Compound	Space group	Theory	Remark	Result
Ag1 O12 Pu3 Rb4	I4/m	ML-r2SCAN+U	-	formation energy from the elements -2.30 eV atom⁻¹
glassy B2O3/MgO-doped SiO2 (14.9 mol% B2O3 and 6.9 mol% MgO)	-	ML-r2SCAN with HSE06's shift	a learned potential made the glass; this method failed a lab check	estimated E_Tauc 7.69 eV
Mg16 N15	P4/mmm	ML-r²SCAN	-	modulus of rigidity (G) 62 GPa
La(111) in contact with HfN(001)	-	ML-r2SCAN+rVV10	this method failed a lab check	ideal work of separation 2.17 J/m²